ML estimates for real and hypothetical materials (not first-principles results):

When Pr2PdGa6 [#164] is calculated with ML-r2SCAN, the unscreened plasma frequency is 4.12 eV. We ran ML-r2SCAN on SrMg2Y [P6222] and found that its unscreened plasma frequency is 2.46 eV. When Y3TiFe8 [#160] is calculated with ML-r2SCAN, the unscreened plasma frequency is 2.86 eV. We ran ML-r2SCAN on SrAu2Co2 [I4/mmm] and found that its unscreened plasma frequency is 3.59 eV. When B2Mn3Si3 [#5] is calculated with ML-r2SCAN, the unscreened plasma frequency is 1.46 eV. When LaGa2CuPdW3 [P-6m2] is calculated with ML-r2SCAN, the unscreened plasma frequency is 3.28 eV. We ran ML-r2SCAN on WAu4 [#139] and found that its unscreened plasma frequency is 6.60 eV. When Ca2Pd3GeSi4 [P21] is calculated with ML-r2SCAN, the unscreened plasma frequency is 4.47 eV.